Estimated by a model fitted to DFT

ML-estimated r2SCAN run on wurtzite GaN, migration of the Cl interstitial, 3+ charge state finished: migration barrier = 1.45 eV